Crystal & Symmetry & System & Method & Remark & Result \\
\hline
CaSc2Si3O10 & P-1 & Ca vacancy, in the growth that favours it most & ML-r²SCAN with HSE06 band edges & further charges may be stable & formation energy with the Fermi level at midgap 0.45 eV \\
a-SiO2 covered by Co3Hf & - & - & ML-r2SCAN meta-GGA & a learned potential made the glass & W_sep (unrelaxed) 1.82 J m⁻² \\
Zn0.4375Cd0.5625Se/In0.4375Ga0.5625As0.8125P0.1875 interface, pseudomorphic on InP(001) & - & - & ML-HSE06 with spin–orbit coupling & this method failed a lab check & VBO (Zn0.4375Cd0.5625Se − In0.4375Ga0.5625As0.8125P0.1875) -0.80 eV \\
amorphous La0.7Si0.3O1.348N0.201 & - & - & ML-r2SCAN meta-GGA & a learned potential made the glass & per-atom formation energy -3.18 eV/atom \\
Mg2Sn3Se5S3 & P2_13 & - & ML-r²SCAN+rVV10 & - & modulus of rigidity (G) 24.0 GPa \\
RbCaIrH6 & F-43m & Tl on the Rb site (TlRb), in the growth regime where the defect forms most readily & ML-r²SCAN+rVV10 with HSE06 band edges & further charges may be stable & formation energy with the Fermi level at midgap 1.06 eV \\
Pm-3m Ni3Si(100) on P63/m Si3N4(10-10) & - & - & ML-r²SCAN+rVV10 with HSE06 band edges & this method failed a lab check & φBn 3.74 eV \\
AgCuCrF6 & C2/c & (310) surface plane & an ML model of the study of adsorption in HSE06 (starting from r²SCAN's structures) & - & hybrid-DFT (HSE06) adsorption energy for *N 2.41 eV \\
Nb5V5Se4S2O4 & P6_3/mmc & - & ML-r²SCANh & - & static dielectric constant ε0 17.1 \\
amorphous Hf0.64Al0.36O1.416N0.27 & - & - & ML-r²SCAN+rVV10 & a learned potential made the glass & density 7.84 g/cm3 \\
indium monoselenide (0001) [P-6m2] contacted by Ir2Si(010) [Pnma] & - & - & ML-r²SCAN+rVV10 with HSE06 band edges & this method failed a lab check & φBn 0.08 eV \\
Sc3Ni2Al9 & Imma & - & ML-r2SCAN meta-GGA & - & estimated E_gap 0.00 eV \\